Calculated results with some random noise added

3C-SiC, Al substituting for Si paired with a missing Si atom by approximate HSE06 (remark: Al_Si–v_Si(+1) can rearrange into a lower defect; Al_Si–v_Si can rearrange into a lower defect; Al_Si(0) may not be converged; v_Si(+1) can rearrange into a lower defect; v_Si can rearrange into a lower defect) → stabilization energy of the pair in Al_Si(0) + v_Si(+1) → Al_Si–v_Si(+1) -0.06 eV
monoclinic HfO2, La_Hf-W_Hf pair by approximate HSE06 (remark: the host may rearrange around La_Hf(+2)) → binding energy evaluated at the host's own trapped hole's level -0.37 eV
diamond cubic Si (space group Fd-3m), Pd-on-Si substitution paired with a single H interstitial at nearest-neighbour distance by approximate HSE06 → binding energy evaluated at mid-gap 0.96 eV
corundum (Al2O3), Y at an Al site beside Ca at an Al site by approximate HSE06 → fixed-charge binding energy (q = -1) 0.16 eV
HfZrO4 (space group Pc), nearest-neighbour configuration of one N atom in place of a host O atom and C occupying one O site, an ordered alloy by approximate HSE06 (remark: C_O–N_O(+5) may not be converged; the host may rearrange around C_O(+6); C_O(+6) may not be converged; a level of C_O–N_O may be missing) → energy lowering upon pairing, C_O(+6) + N_O(-1) → C_O–N_O(+5) 2.43 eV